Compound  Space group  Functional  Valence spin splitting [meV]
ZrBaIrAl  F-43m  ML-r2SCAN+SOC  9.11
Cu3S2Tl  C2/m  ML-r2SCAN+SOC  0.00
As2Ba3O6  Pnnm  ML-r2SCAN+SOC  0.00
Cd4K6Se2Sn3Te12Zn  Cm  ML-r2SCAN+SOC  6.56
Mo6O20Zr  C2/m  ML-r2SCAN+SOC  0.00
Cl6HgKRh  P312  ML-r2SCAN+SOC  46.87
Ca2Se5Si2  P21/c  ML-r2SCAN+SOC  0.00
AlBa3BrO4  I4/mcm  ML-r2SCAN+SOC  0.00
K2SrTa2O7  I4/mmm  ML-r2SCAN+SOC  0.00
C4H7N3O5Mo  Cc  ML-r2SCAN+SOC  0.44
MgO3Ra2  P-3m1  ML-r2SCAN+SOC  0.00
AlC3F11OSi  C2/c  ML-r2SCAN+SOC  0.00
Mg2Sn3Se8  P-3m1  ML-r2SCAN+SOC  0.00
BrHPbS  C2/m  ML-r2SCAN+SOC  0.00
Ca2Gd2O5  Cmcm  ML-r2SCAN+SOC  0.00
CdGa4N4S  R3m  ML-r2SCAN+SOC  0.02